Surrogate-model predictions

{"formula": "cubic Rb2TeCl6(111)/fluorite ThO2(111)", "xc": "surrogate r2SCAN+rVV10", "work of interfacial separation [J/m2]": 0.49}
{"formula": "CuZn(110) on TiN(001) (rock salt structure)", "xc": "surrogate r2SCAN+rVV10", "remark": "this method has passed no lab check, and failed one on pairs that react", "work of separation (WoS) [J/m2]": 1.65}
{"formula": "Pm-3m PaIr3(100) on P63/mmc Tb(10-10)", "xc": "surrogate r2SCAN+rVV10", "work of interfacial separation [J/m2]": 5.03}
{"formula": "R-3m MgCN2(01-12) on P42/mnm SnO2(110)", "xc": "surrogate r2SCAN+rVV10", "work of interfacial separation [J/m2]": 0.91}
{"formula": "fcc Cu(111)/rhombohedral NaHF2(01-12)", "xc": "surrogate r2SCAN+rVV10", "remark": "this method failed a lab check: work of separation", "work of interfacial separation [J/m2]": 0.3}
{"formula": "cubic PtAl(111)/bcc Na(111)", "xc": "surrogate r2SCAN+rVV10", "work of interfacial separation [J/m2]": 1.71}
{"formula": "cubic SrO(100)/orthorhombic SrCO3(101)", "xc": "surrogate r2SCAN+rVV10", "work of interfacial separation [J/m2]": 0.66}
{"formula": "Pm-3m LaPd3(100) on Pm-3m YbIn(110)", "xc": "surrogate r2SCAN+rVV10", "work of interfacial separation [J/m2]": 3.3}
{"formula": "tetragonal Sr2Nb5O9(001)/cubic SrO(100)", "xc": "surrogate r2SCAN+rVV10", "remark": "this method failed a lab check: work of separation", "work of interfacial separation [J/m2]": 1.05}
{"formula": "hexagonal AlB2(0001)/ferroelectric orthorhombic ZrO2(110)", "xc": "surrogate r2SCAN+rVV10", "remark": "this method failed a lab check: work of separation", "work of interfacial separation [J/m2]": 1.51}
{"formula": "bcc Ta(100)/α-CdP2(100)", "xc": "surrogate r2SCAN+rVV10", "remark": "this method failed a lab check: work of separation", "work of interfacial separation [J/m2]": 3.11}
{"formula": "CsCl-type SmRh(111)/hexagonal ZnS(0001)A [4H polytype]", "xc": "surrogate r2SCAN+rVV10", "remark": "this method failed a lab check: work of separation", "work of interfacial separation [J/m2]": 2.17}
{"formula": "rhombohedral Bi2Te3(0001)/cubic SrSe(100)", "xc": "surrogate r2SCAN+rVV10", "work of interfacial separation [J/m2]": 0.3}
{"formula": "Fm-3m VH2(111) on P63/mcm Sc5Si3(0001)", "xc": "surrogate r2SCAN+rVV10", "work of interfacial separation [J/m2]": 2.2}
{"formula": "hexagonal ZrB2(0001)/tetragonal TiGa3(112)", "xc": "surrogate r2SCAN+rVV10", "work of interfacial separation [J/m2]": 3.85}
{"formula": "bcc Cr(100)/rock-salt HoS(100)", "xc": "surrogate r2SCAN+rVV10", "work of interfacial separation [J/m2]": 1.64}